Neural-network predictions for possibly hypothetical materials (not first-principles results).

| Crystal | Space group | Method | Remark | Result |
|---|---|---|---|---|
| β-Al0.25In0.5Ga1.25O3–β-Al1.5In0.25Ga0.25O3 heterointerface on a (001) β-Al0.5Ga1.5O3 substrate | - | an ML model of a dielectric-dependent hybrid+SOC | this method failed a lab check | ΔEv (β-Al0.25In0.5Ga1.25O3 relative to β-Al1.5In0.25Ga0.25O3) 0.53 eV |
| a-Al2O3/crystalline Ti3W interface | - | ML-r²SCAN | a learned potential made the glass | unrelaxed work of adhesion 4.09 J m⁻² |
| CuAu(101) on SrF2(111) (fluorite structure) | - | ML-r²SCAN+rVV10 with HSE06 band edges | - | barrier height ΦBn 3.95 eV |
| BaO6Pd3 | Cmcm | ML-r²SCAN | - | bulk modulus K 102 GPa |